Estimated by a model fitted to DFT

At the surrogate r²SCAN+rVV10 level, hexagonal TaSi2(0001) on hexagonal WN(0001) shows a work of separation W_sep of 6.1 J/m². According to surrogate r²SCAN+rVV10, cubic LaRh2(111) on monoclinic ZrSe3(001) (remark: this method failed a lab check: work of separation) has a work of separation W_sep of 1.9 J/m². At the surrogate r²SCAN+rVV10 level, cubic GaAs(110) on rhombohedral SrCN2(11-20) shows a work of separation W_sep of 0.8 J/m². At the surrogate r²SCAN+rVV10 level, P-6m2 NbN(10-10) on Pna21 BiInO3(100) (remark: this method failed a lab check: work of separation) shows a work of separation W_sep of 1.3 J/m². At the surrogate r²SCAN+rVV10 level, trigonal Sc2C(0001) on orthorhombic Cr3C2(001) shows a work of separation W_sep of 3.5 J/m². According to surrogate r²SCAN+rVV10, Pnma IrSi(101) on P63/mmc TaS2(0001) has a work of separation W_sep of 1.2 J/m². According to surrogate r²SCAN+rVV10, hexagonal Ru(0001) on rock-salt ErAs(100) has a work of separation W_sep of 2.8 J/m². According to surrogate r²SCAN+rVV10, Pnnm NiSb2(101) on Cmcm CrB(010) has a work of separation W_sep of 2.8 J/m². According to surrogate r²SCAN+rVV10, orthorhombic SrHfO3(010) on cubic CsH(100) has a work of separation W_sep of 0.7 J/m². At the surrogate r²SCAN+rVV10 level, Pm-3m SrHg(100) on Pa-3 FeS2(100) (remark: this method failed a lab check: work of separation) shows a work of separation W_sep of 1.9 J/m². According to surrogate r²SCAN+rVV10, C2/m CoGe(110) on P6/mmm ZrB2(11-20) has a work of separation W_sep of 4.2 J/m². According to surrogate r²SCAN+rVV10, orthorhombic YCuS2(100) on tetragonal Cu2HgSiTe4(001) has a work of separation W_sep of 0.5 J/m². At the surrogate r²SCAN+rVV10 level, fcc Al(110) on cubic Ir(100) shows a work of separation W_sep of 6 J/m². According to surrogate r²SCAN+rVV10, orthorhombic LaCrO3(001) on pyrochlore La2Zr2O7(110) has a work of separation W_sep of 1.2 J/m². At the surrogate r²SCAN+rVV10 level, I4/mcm Ta2Si(112) on F-43m InAs(111)A (remark: this method failed a lab check: work of separation) shows a work of separation W_sep of 2.5 J/m². According to surrogate r²SCAN+rVV10, fcc Rh(110) on CsCl-type PrHg(111) has a work of separation W_sep of 4 J/m².